Surrogate-model predictions

crystal, functional, remark, work of separation [J/m²]
Cmcm Hf3AlN(001) on a P-3m1 Ba5Nb4O15(0001) substrate, estimated r²SCAN+rVV10, this method failed a lab check: work of separation, 1.39
Fm-3m MgO(100) on a R3m Sb2TeSe2(0001) substrate, estimated r²SCAN+rVV10, -, 0.32
I4/mcm Fe2B(211) on a Fm-3m ScN(100) substrate, estimated r²SCAN+rVV10, this method failed a lab check: work of separation, 2.13
Fddd RuAl2(001) on Cmc21 BaMgF4(010), estimated r²SCAN+rVV10, -, 0.48
Fd-3m SrPd2(100) on an Im-3m Na(100) substrate, estimated r²SCAN+rVV10, -, 1.2
film of Al3Sc(111) on MoSi-terminated Mo3Si(001) (A15 type), estimated r²SCAN+rVV10, "this method has passed no lab check, and failed one on pairs that react", 3.16
P63/mmc Co(10-11) on a Pnnm NiSb2(110) substrate, estimated r²SCAN+rVV10, -, 3.04
P21 Te2O5(001) on Pnma LaGaO3(110), estimated r²SCAN+rVV10, -, 1.59
P63/mmc Zn(0001) on a P63/mmc Zr(10-10) substrate, estimated r²SCAN+rVV10, -, 2.87
P6/mmm HfB2(10-11) on Fm-3m Rb2O(111), estimated r²SCAN+rVV10, this method failed a lab check: work of separation, 0.51
P63/mmc C(0001) on Pm-3m YbHg(110), estimated r²SCAN+rVV10, -, 1.01
P6222 NbGe2(0001) on a Fm-3m Na2Se(111) substrate, estimated r²SCAN+rVV10, this method failed a lab check: work of separation, 0.95
R-3m Sb2Te3(0001) on a F-43m ZnTe(111)A substrate, estimated r²SCAN+rVV10, -, 0.35
Al(111) on BaO-ended BaTiO3(001) (cubic perovskite structure), estimated r²SCAN+rVV10, this method failed a lab check: a work of adhesion's change between two substrates, 0.57
P-6m2 NbN(10-11) on a F-43m GaP(110) substrate, estimated r²SCAN+rVV10, this method failed a lab check: work of separation, 2.33
P63/mmc Ti(10-11) on I4/mcm Ni2B(101), estimated r²SCAN+rVV10, -, 4.92
Fm-3m ScB12(110) on an I-42d ZnSnSb2(110) substrate, estimated r²SCAN+rVV10, this method failed a lab check: work of separation, 1.92
Fm-3m ThSe(100) on an I4/mcm Hf2Ge(101) substrate, estimated r²SCAN+rVV10, -, 1.94
Fm-3m YB12(110) on a F-43m ZnS(110) substrate, estimated r²SCAN+rVV10, this method failed a lab check: work of separation, 1.71
Fm-3m CoSi2(111) on I4/mcm Ta2Si(112), estimated r²SCAN+rVV10, -, 3.79
Fm-3m Co(100) on a C2/m NbTe2(20-1) substrate, estimated r²SCAN+rVV10, -, 1.47
Pm-3m TbHg(110) on a Fm-3m KF(100) substrate, estimated r²SCAN+rVV10, this method failed a lab check: work of separation, 0.47
Na(110) on C-ended Ti3AlC(111) (antiperovskite structure), estimated r²SCAN+rVV10, "this method has passed no lab check, and failed one on pairs that react", 1.48
P21/c LaTaO4(100) on a Pnma CaTiO3(100) substrate, estimated r²SCAN+rVV10, -, 1.17
Cmcm TiSi2(010) on a Fm-3m Ac(111) substrate, estimated r²SCAN+rVV10, -, 2.52
P4/mmm TiAlN2(001) [rock salt (100)] on C2/m Hf2Te(001), estimated r²SCAN+rVV10, -, 1.39
Fm-3m Rh(111) on Imma Ca3GeO(121), estimated r²SCAN+rVV10, this method failed a lab check: work of separation, 1.88
P6/mmm YSi2(10-10) on a P63/mmc Pt2Si3(10-10) substrate, estimated r²SCAN+rVV10, -, 1.96
Pm-3n Nb3Sn(111) on an Im-3m W(110) substrate, estimated r²SCAN+rVV10, -, 4.28
Cu3Au(111) on NbB(111) (CrB structure), estimated r²SCAN+rVV10, "this method has passed no lab check, and failed one on pairs that react", 3.34
P6/mmm NbAu2(10-10) on Pm-3m TlCl(110), estimated r²SCAN+rVV10, this method failed a lab check: work of separation, 1.37
I4/mmm NbPd3(001) on a Pm-3m PbTiO3(100) substrate, estimated r²SCAN+rVV10, this method failed a lab check: work of separation, 2.78